Estimates from a network trained on simulations for known or invented materials (not first-principles results):

an ML model of the study of adsorption in HSE06+D4 (starting from r2SCAN's structures) run on triclinic C11H20N2O4 (P-1), (010) face finished: H2O adsorption energy (HSE06+D4) = -0.60 eV
ML-HSE06 with spin–orbit coupling run on junction between Al0.5Ga0.5As0.5625Sb0.4375 and AlxGa1−xAs (x = 0.875) on a (001) InAs substrate (remark: this method failed a lab check) finished: conduction band offset of Al0.875Ga0.125As with respect to Al0.5Ga0.5As0.5625Sb0.4375 = -0.15 eV
ML-DFT-r2SCAN run on tetragonal SrLa5HfN8 (I4_1md) finished: compression modulus = 118 GPa
ML-HSEsol run on trigonal Al5In6Si6As9N10 (P3_221) finished: electronic dielectric constant = 7.52